| crystal | space group | method | γ_surf [J m-2] |
|---|---|---|---|
| (10-17)-oriented Ga3Hg2BiPt4 surface | R-3m | ML-DFT (r2SCAN) | 0.67 |
| (001)-oriented ZnAl2SiN4 surface | Pnma | ML-DFT (r2SCAN) | 2.19 |